Surrogate-model predictions

| Formula | Symmetry | Case | Functional | Remark | Result |
|---|---|---|---|---|---|
| monoclinic HfO2 | P21/c | Nb on Hf's site next to interstitial Mn | estimated hybrid DFT (HSE06) | - | pairing energy for (Nb_Hf–Mn_i)[0] formed from Nb_Hf[0] + Mn_i[0] (> 0 is attractive) 0.45 eV |
| alpha-aluminum oxide | - | substitutional Li on the Al site complexed with N in an interstitial position | ML-estimated hybrid DFT (HSE06) | - | pairing energy for (Li_Al–N_i)[1-] formed from Li_Al[2-] + N_i[1+] (> 0 is attractive) 1.73 eV |
| 4H-SiC | P63mc | B on Si's site next to F on C's site | ML-hybrid DFT (HSE06) | shallow levels aren't counted | Ec − ε(2+/1+) 1.33 eV |